Estimates, from a fitted model

For each compound: ML-estimated thermal conductivity [W/(m K)]; ML-estimated melting temperature [K]
GdCoSn$_{4}$ | 9.8, 1152
RbGaSe$_{2}$O$_{6}$ | 1.76, 967
KIn$_{5}$S$_{8}$ (Fd$\bar{3}$m) | 1.87, 1281
SrH$_{4}$SO$_{6}$ | 1.04, 735
In2C2O7 | 3.91, 1365
NdH9Se2O12 | 1.27, 597
Ag$_{6}$AsS$_{5}$Br | 0.236, 899
MgSb$_{2}$Mo$_{2}$Pd$_{2}$ | 3.37, 1383
Co2SnP | 14.0, 1260
Cs$_{2}$Cd$_{4}$BeSb$_{2}$Se$_{9}$ | 0.409, 1001
LiH$_{4}$AsNO$_{3}$F | 1.08, 550
MgIn$_{2}$As$_{2}$F$_{14}$ | 1.35, 612
BaGd$_{2}$HfO$_{6}$ | 2.14, 2761
In$_{0.95}$Sn$_{0.05}$Cl$_{3}$ | 1.18, 645
AlNO$_{4}$ | 3.82, 758
Sr4ErB3O10 (Cm) | 1.59, 1798